ML-r2SCAN predicts that Sr2Pd3AlGe4 (space group P-4m2) has a plasma frequency of 4.82 eV.
ML-r2SCAN+rVV10 gives Sn₃S₅ (space group P2₁/m) an electron effective mass of 0.60 m0.
ML-r2SCAN predicts that crystalline Si₃MoC₄/a-HfO₂, with 4.5 interfacial O atoms per nm² (remark: a learned potential made the glass; this method failed a lab check) has an effective workfunction Φ_eff of 3.97 eV.
ML-DD-RSH-CAM with spin-orbit coupling predicts that Ba3Si2As4 (space group C2/c) has an estimated band gap of 1.42 eV.